# Estimates from a network trained on simulations (not calculations)

Crystal; Space group; Case; Functional; Remark; Result
TeGaSe₂; I4̄2d, no. 122; -; ML-HSE06; -; estimated VBM–CBM gap 0.00 eV
amorphous Pb70Sc23Ti7 oxide; -; -; ML-r²SCAN+rVV10; a learned potential made the glass; modulus of elasticity 41.4 GPa
TiCu on top of AlGaN₂(0001); -; -; ML-r2SCAN; -; specific interface energy γ_i -0.60 J/m^2
cubic ScPdSb(110)/cubic Si(100); -; -; ML-r²SCAN+rVV10 with HSE06 band edges; -; VBO (ScPdSb relative to Si) 0.60 eV
C₂H₅N₄Br; P2₁, no. 4; -; ML-r²SCAN+rVV10; -; effective hole mass 7.2 m0
KTaₓSb₁₋ₓO₃ (x = 0.5)/KNbO₃ heterostructure, strained to SrHf₀.₅Ti₀.₅O₃ (001); -; -; an ML model of a dielectric-dependent hybrid + SOC; this method failed a lab check; CBO (KNbO₃ relative to KTa₀.₅Sb₀.₅O₃) -1.53 eV
HfTaOs₄Al₂; P4/mmm, no. 123; (001) surface; ML-r2SCAN; -; work function 3.77 eV
amorphous Ge₀.₁₅Si₀.₂₈Se₀.₅₇; -; -; ML-HSE06; a learned potential made the glass; estimated E_g excluding tail states 2.44 eV
amorphous Zr₀.₃₆B₀.₆₄; -; -; ML-r2SCAN; a learned potential made the glass; energy of formation from the elements -0.51 eV per atom
Td-MoTe₂ contact to 1L-InSe; -; -; ML-r²SCAN+rVV10 with HSE06 band edges; this method failed a lab check; n-type barrier height 0.73 eV
amorphous Zn53Ga26In21 oxide; -; -; ML-r²SCAN+rVV10; a learned potential made the glass; density ρ 5.78 g/cm³
Fm-3m NaBr(100) on F-43m GaP(110); -; -; ML-r²SCAN+rVV10 with HSE06 band edges; -; VBO (NaBr relative to GaP) -1.96 eV